crystal, symmetry, theory, surface formation energy [J/m^2]
monoclinic PbInTe2(110), P21/c, ML-r2SCAN, 0.17